This document contains no calculations or measurements, only machine-learned estimates of what each named method would give. Some random noise has been added.

Here the defect-pair binding energy for substitutional Se on the O site and an empty O lattice site side by side in rutile TiO2 (remark: all defects neutral) is given by estimated HSE06 as 0.82 eV.
This section concerns the NiGe/SiGe(110) interface with Al at a site normally held by Si (remark: an idealized interface), whose segregation energy (energy change on moving the dopant from inside the semiconductor to its most stable interface site) in estimated r2SCAN is about -1.0 eV.
Estimated defect-pair binding energy for the nearest-neighbour pair of P at a site normally held by O and the Ta interstitial in Sc2O3 (Ia-3) (remark: all defects neutral) (estimated HSE06): 4.1 eV.
The value we adopt for the estimated r2SCAN impurity-modified work of separation of RuO2(101) (rutile structure) covered first with 8.2 atoms of Cl per square nanometre and then with Au(111) (remark: not checked against measurements) is 0.5 J/m2.
Our estimated HSE06 estimate of the trapping energy (energy released when the neutral cluster binds one more neutral interstitial) for the defect in germanium made by adding one Cu atom in an interstitial position to the dopant-decorated vacancy Sb2V is 3.27 eV.
We consider the Ga(010)/ThO2(110) (fluorite structure) boundary decorated with B at an areal density of 10.9 nm^-2 (remark: not checked against measurements), for which the estimated r2SCAN separation energy per unit area (after relaxation, impurity kept on the side that minimizes the energy) is 1.1 J/m².
In the estimated r2SCAN description of the Ag_i defect placed at the GdSi2 (ThSi2 type)-on-Si(110) interface (remark: an idealized interface), the minimum segregation energy (interface minus semiconductor interior, at the most favourable site) is -2.7 eV.
The estimated HSE06 pair binding strength (energy by which the neutral pair lies below its separate neutral constituents) for Bi on the N sublattice and a single B atom replacing Ga in adjacent positions in the GaN lattice is 1.45 eV.
